# Surrogate-model predictions for known or invented materials (not simulated directly)

At the ML-r2SCAN level, Al2CuNaS4 in Pmn21 shows a conduction-band effective mass of 0.3 m_e. According to ML-HSE06, Se88Si12 glass (remark: a learned potential made the glass) has an estimated band gap (tail states excluded) of 2.4 eV. At the ML-r2SCAN+U level, Be4NiO5 in Pca21 (remark: without LO-TO splitting) shows a highest phonon wavenumber at q = 0 (without LO–TO splitting) of 905 cm^-1. According to ML-r2SCAN, the Al–Mo exchange defect in Al2Mo in I4/mmm (charge: 0) has a formation energy of a close antisite pair of 2.5 eV. According to ML-r2SCAN, Al26B25Ti49 glass (remark: a learned potential made the glass; the modulus is about 15% above a fully relaxed glass's) has an E of 156 GPa. According to ML-r2SCAN+D4, the (10-17) facet of LaHf in R-3m has an electron work function of 3.1 eV. At the ML-r2SCAN level, Sr2Ge3O8 in P21/c shows a shear elastic modulus of 27 GPa. At the ML-r2SCAN level, the (02-21) facet of Sr3Mg8SnAs8O32 in P-3 shows an ionisation energy of 6.5 eV. At the ML-r2SCAN+rVV10 level, amorphous B49Na28Al23 oxide (remark: a learned potential made the glass) shows a per-atom formation energy of -2.7 eV/atom. According to ML-r2SCAN, RhCaSiN in P4/nmm has a B_0 of 136 GPa. At the ML-r2SCAN level, AlGa4Ru5 in P4/mmm shows a formation enthalpy of -0.4 eV/atom. At the ML-PBEsol level, the neutral O vacancy (V_O) in pyrochlore cadmium pyrotantalate (O-rich limit) shows a formation energy E_f of 4.1 eV.